Properties predicted by machine learning for materials that may not exist (not first-principles results).

[ML-r²SCAN] amorphous Y60Ni24Hf16 oxide (remark: a learned potential made the glass): static dielectric constant ε0 = 18.6
[ML-r2SCAN+rVV10] TlPt4O8 in #216: G = 34.4 GPa
[ML-r2SCAN+rVV10] Ra4GeI4 in #12: predicted bandgap energy = 0.54 eV
[ML-r2SCAN+rVV10] Pmc21 AlGaN2(100) [wurtzite (11-20)] on P-4m2 AlGaAs2(001) [zincblende (100)] (remark: this method failed a lab check): interfacial work of separation = 1.60 J/m^2
[ML-r²SCAN] YZrW2Os2 in P6/mmm: bulk modulus B = 216 GPa
[ML-r²SCAN] AgCoC4O4 in #15: hole mass = 8.4 m_e
[ML-r²SCAN] (101)-oriented Sc3FeAu2 surface in #123: ΔE_H* (r2SCAN) = -0.83 eV
[ML-r2SCAN+rVV10] amorphous Ge55Hf45 oxide (remark: a learned potential made the glass): formation energy = -2.58 eV/atom